Machine-learning estimates, not calculations

1. 4H-SiC, Pt on Si's site next to interstitial Li: surrogate HSE06 binding energy (positive if they attract) (Fermi level at the valence band's top) 0.19 eV
2. monoclinic HfO2, Fe-on-Hf substitution immediately neighbouring Ni at a site normally held by Hf: ML-HSE06 binding energy evaluated at the host's own trapped hole's level 0 eV